These calculated values have been blurred a little, so none is exact.

Next is Si substituting for Hf adjacent to Sc substituting for Hf in ordered Hf₀.₅Zr₀.₅O₂ (Pc, ordered alloy structure) (remark: the host may rearrange around Sc_Hf–Si_Hf(+1)), where approximate PBE0 puts the binding energy E_b for (Sc_Hf-Si_Hf) (q = +1) formed from Sc_Hf (q = 0) + Si_Hf (q = +1) (isolated defects minus complex) at 0.2 eV.
Applied to a strontium divacancy in antiferrodistortive TiSrO₃ (remark: sensitive to the host's soft mode; the perfect host can distort, which the reference lacks; the host may rearrange around v_Sr–v_Sr(-1); the host may rearrange around v_Sr(0)), approximate hybrid DFT (HSE06) gives the binding energy E_b for (V_Sr-V_Sr) (q = -1) formed from V_Sr (q = -1) + V_Sr (q = 0) (isolated defects minus complex) as 0.96 eV.
The approximate hybrid DFT (HSE06) value of the binding energy E_b for p-type limit, E_F = E_v (isolated defects minus complex) for Bi on Si's site next to C on Si's site in diamond cubic Si (Fd-3m) is -0.18 eV.
If approximate hybrid DFT (HSE06) is used for a W vacancy adjacent to P substituting for Se in 2H-WSe₂ (P6₃/mmc) (remark: P_Se–v_W(-3) may not be converged; P_Se–v_W can rearrange into a lower defect), the resulting binding energy E_b for n-type limit, E_F = E_c (isolated defects minus complex) is -0.16 eV.
What does approximate DFT (r2SCAN) give for the binding energy E_b for (Ca_Zr-Ca_Zr) (q = -4) formed from Ca_Zr (q = -2) + Ca_Zr (q = -2) (isolated defects minus complex) of Ca on Zr's site next to Ca on Zr's site in monoclinic ZrO2 (P21/c)? -0.45 eV.
Approximate DFT (r2SCAN) | Ca on Hf's site next to Lu on Hf's site in monoclinic HfO2 (P21/c) (remark: the host may rearrange around Ca_Hf–Lu_Hf(-1); the host may rearrange around Ca_Hf(0)) | binding energy E_b for (Ca_Hf-Lu_Hf) (q = -1) formed from Ca_Hf (q = 0) + Lu_Hf (q = -1) (isolated defects minus complex) | about 0.4 eV
Our approximate PBE0 estimate of the binding energy E_b for (V_Al-V_O) (q = +2) formed from V_Al (q = 0) + V_O (q = +2) (isolated defects minus complex) for an oxygen–aluminum divacancy in α-Al₂O₃ (R3̄c) (remark: the host may rearrange around v_Al–v_O(+2); v_Al can rearrange into a lower defect) is 1.75 eV.
Approximate DFT (r2SCAN) puts the binding energy E_b for (Al_Hf-V_O) (q = -2) formed from Al_Hf (q = -1) + V_O (q = -1) (isolated defects minus complex) for an O vacancy adjacent to Al substituting for Hf in monoclinic HfO₂ (P2₁/c) at -0.4 eV.
In the case of Sc substituting for Zr adjacent to La substituting for Zr in monoclinic ZrO₂ (remark: the host may rearrange around La_Zr–Sc_Zr(+1); a lower state of La_Zr–Sc_Zr(+1) may be missing; the host may rearrange around La_Zr(+1)), the binding energy E_b for (La_Zr-Sc_Zr) (q = +1) formed from La_Zr (q = +1) + Sc_Zr (q = 0) (isolated defects minus complex) from approximate hybrid DFT (HSE06) is about 1.84 eV.
With approximate hybrid DFT (HSE06), the binding energy E_b for (Al_Ge-Al_Ge) (q = -2) formed from Al_Ge (q = -1) + Al_Ge (q = -1) (isolated defects minus complex) for Al substituting for Ge adjacent to Al substituting for Ge in rutile GeO₂ is -0.50 eV.
For the binding energy E_b for (Al_Hf-Si_Hf) (q = +2) formed from Al_Hf (q = +1) + Si_Hf (q = +1) (isolated defects minus complex) of Si substituting for Hf adjacent to Al substituting for Hf in HfO₂ (Pca2₁) (remark: the host may rearrange around Al_Hf–Si_Hf(+2); the host may rearrange around Al_Hf(+1)), approximate hybrid DFT (HSE06) yields about 0.3 eV.
